Estimated by a model fitted to DFT

## beta-Ga2O3 (C2/m), Sc_Ga-H_i pair
ML-HSE06 results
binding energy at E_F = the host's own trapped hole's level: 0.09 eV

## wurtzite ZnO (P63mc), Mg on Zn's site next to interstitial N
estimated HSE06 results
equilibrium binding energy at the conduction band's bottom: 0.27 eV

## monoclinic HfO2 (P21/c), Nb occupying one Hf site in the first coordination shell of one Zr atom in place of a host Hf atom
ML-predicted HSE06 results
binding energy (attraction positive) for Nb_Hf(0) + Zr_Hf(0) → Nb_Hf–Zr_Hf(0): 0 eV

## HfZrO4 (Pc), complex of P on the Hf site and Si at a Hf site, an ordered alloy
ML-predicted HSE06 results
binding energy associated with P_Hf(-1) + Si_Hf(0) → P_Hf–Si_Hf(-1): 0.83 eV

## wurtzite GaN, vacant Ga site and one Si atom in place of a host Ga atom side by side
estimated HSE06 results
binding energy of the pair in charge state -1: 1.23 eV

## hafnon, HfSiO4, As replacing an O atom next to Ge in place of one Hf atom
surrogate HSE06 results
reaction energy gain for As_O(0) + Ge_Hf(0) → As_O–Ge_Hf(0): 1.47 eV

## cubic diamond (C), one Ge atom in place of a host C atom next to interstitial Cu
estimated HSE06 results
binding energy of the neutral pair: 0.1 eV

## tetragonal SrTiO3 (I4/mcm), substitutional fluorine on the oxygen sublattice next to hafnium in place of one strontium atom
ML-predicted HSE06 results
binding energy (positive if they attract) (between neutral defects): -0.07 eV

## α-quartz SiO2, Be on Si's site next to interstitial K
surrogate HSE06 results
charge-conserving binding energy for Be_Si(0) + K_i(+1) → Be_Si–K_i(+1): 1.2 eV

## bulk hexagonal BN, Sn_B-Cu_i complex
estimated HSE06 results
energy released by the reaction Sn_B(-1) + Cu_i(+1) → Sn_B–Cu_i(0): 2.27 eV

## diamond cubic Si, complex of Ag in place of one Si atom and a Cr interstitial
ML-HSE06 results
binding energy (positive if they attract) (Ag_Si(-2) + Cr_i(+1) → Ag_Si–Cr_i(-1)): 1.64 eV

## corundum (Al2O3), extra, interstitial lithium atom beside arsenic on the oxygen site
ML-estimated HSE06 results
binding energy of the +3 complex: -0.34 eV

## 4H-SiC, Cl_C-N_Si pair
surrogate HSE06 results
binding energy when E_F lies at the conduction band's bottom: 2.74 eV

## m-ZrO2, Hf-on-Zr substitution directly beside one Sb atom in place of a host Zr atom
ML-estimated HSE06 results
binding energy (positive if they attract) (Fermi level at the host's own trapped hole's level): 0 eV

## 2H-AlN, As_N substitutional defect and Y occupying one Al site side by side
ML-estimated HSE06 results
association energy for As_N(0) + Y_Al(0) → As_N–Y_Al(0): -0.19 eV

## bixbyite In2O3, Sc substituting for In as a nearest neighbour of Hf at a site normally held by In
estimated HSE06 results
neutral binding energy: 0.08 eV

## anatase TiO2 (I41/amd), As_Ti-Sc_Ti pair
estimated HSE06 results
binding energy (positive if they attract) (Fermi level at the conduction band's bottom): 0.02 eV